This document contains no calculations or measurements, only machine-learned estimates of what each named method would give. Some random noise has been added.

System: Ni_Si–Cu_Si in elemental silicon; functional: ML-estimated HSE06; E_bind (positive = bound) for neutral pair from neutral constituents: 0.7 eV.
For the Cu_i defect located at the SiGe(001)/a-SrO boundary (remark: an idealized interface; a learned potential made the glass), we find the ML-estimated r2SCAN bulk-to-interface transfer energy (dopant energy at the best interface site minus that in the semiconductor) to be -0.88 eV.
When a Pd–Ag defect pair (Pdᵢ–Agᵢ) in theta-alumina is treated with ML-estimated HSE06, the binding energy Eb for neutral defects (energy cost of separating the pair) is about -0.2 eV.
The table lists the ML-estimated r2SCAN relaxed adhesion energy (work per area to split the interface, minimized over which surface keeps the impurity) for Ir(111)/TiN(110) with a sheet density of 8.7e14 Mg atoms per cm² between film and substrate (remark: not checked against measurements) as 3.0 J m⁻².
With the ML-estimated HSE06 functional, the pair binding energy (energy of the isolated neutral defects minus that of the neutral pair) for 1L MoTe2 with a single Te vacancy sitting right next to one Na atom adsorbed on the sheet works out to 1.8 eV.
For the work of adhesion (energy per area to part the interface into relaxed surfaces, leaving the impurity where the energy is lower) for Pt(111) deposited over F at a coverage of 0.69 ML on SrMoO4(001) (remark: not checked against measurements), the ML-estimated r2SCAN value is 0.6 J m⁻².
In ML-estimated HSE06, the binding energy (positive if they attract) (between neutral defects) associated with Ni on Ge's site next to interstitial Ta in zinc-blende SiGe (F-43m, an ordered alloy) is 2.14 eV.
The value we adopt for the ML-estimated r2SCAN+rVV10 work of separation (relaxed separated slabs minus the joined interface, per unit area, with the impurity on its preferred side) of the K(110)/TiAl-terminated Ti3AlC(001) interface with 5.8e14 B atoms per square centimetre (remark: this method has passed no lab check, and failed one on pairs that react) is about 1.1 J m⁻².
